Values estimated by a neural network for materials that may not exist (not simulated directly)

[ML-DD-RSH-CAM] BeCu₂Se₄Si (space group #121), Se-site N (remark: further charges may be stable): (0/-) thermodynamic transition level above the valence band edge = 0.40 eV